Neither calculated nor measured, every value below is a machine-learned model's estimate of what the named method would find. Some random noise has been added.

[ML-r2SCAN] The segregation energy (best interface site versus semiconductor bulk, negative values favour pile-up) for one Sb atom in place of a host Ge atom at the plane of contact between Zr and Ge(001) (remark: an idealized interface) is -1.62 eV.
For a substitutional Bi atom at the boundary between Si(111) and a film of Fe3Si (D03) (remark: an idealized interface), the dopant segregation energy (best interface site relative to the semiconductor interior, negative if the interface is preferred) expected from ML-r2SCAN is about -0.90 eV.
[ML-r2SCAN] The segregation energy (negative when the best interface site is more stable than a site inside the semiconductor) for the Lu/Si(001) interface with the Mo interstitial (remark: an idealized interface) is -2.48 eV.
Estimated dopant segregation energy (positive if the dopant prefers the semiconductor interior to every interface site) for Rh on Ge(001) with Sb on the Ge sublattice at the interface (remark: an idealized interface) (ML-r2SCAN): -0.9 eV.
Question: For the amorphous Al0.8Y0.2O1.5/Ge(001) heterointerface hosting the Ti interstitial (remark: an idealized interface; a learned potential made the glass), what is the interfacial segregation energy (energy at the preferred interface site, taking the semiconductor interior as zero) in ML-r2SCAN? Answer: -3.25 eV.
Q: What is the ML-r2SCAN segregation energy (negative when the best interface site is more stable than a site inside the semiconductor) for substitutional Te at the interface of RhSi (FeSi type) on SiGe(110) (remark: an idealized interface)? A: about -2.0 eV.
Within the ML-r2SCAN approximation, the dopant segregation energy (positive if the dopant prefers the semiconductor interior to every interface site) for one Ag atom in an interstitial position where La (fcc) meets Si(110) (remark: an idealized interface) takes the value about -1.3 eV.
For the Bi-on-Ge substitution at the boundary between Ge(001) and a film of PdSi (MnP type) (remark: an idealized interface), ML-r2SCAN gives the dopant segregation energy as -1.3 eV.
For the Ru interstitial where Zr5Si3 meets Si(111) (remark: an idealized interface), the ML-r2SCAN segregation energy (minimum dopant energy over interface sites minus its energy within the semiconductor) is about -3.12 eV.
Next is the Pd2Ge/Ge(111) heterointerface hosting Bi at a site normally held by Ge (remark: an idealized interface), where ML-r2SCAN puts the segregation energy (final minus initial energy as the dopant leaves the semiconductor interior for the best interface site) at -1.59 eV.
As for Al at a site normally held by Si placed at the Os (hcp)-on-Si(110) interface (remark: an idealized interface), the segregation energy (final minus initial energy as the dopant leaves the semiconductor interior for the best interface site) with ML-r2SCAN comes out at -1.6 eV.
Applied to a substitutional In atom at an interface site in the TiPt3 (relaxed from COD 1539263)/Si(001) stack (remark: an idealized interface), ML-r2SCAN gives the minimum segregation energy (interface minus semiconductor interior, at the most favourable site) as about -1.0 eV.
Going by ML-r2SCAN, the segregation energy (negative when the best interface site is more stable than a site inside the semiconductor) for the TaB (relaxed from COD 2310099)/SiGe(110) interface with Hf at an interstitial site (remark: an idealized interface) should be -2.7 eV.
Applied to the Mg_Ge substitutional defect at an interface site in the HfC/Ge(111) stack (remark: an idealized interface), ML-r2SCAN gives the dopant segregation energy (positive if the dopant prefers the semiconductor interior to every interface site) as -1.60 eV.
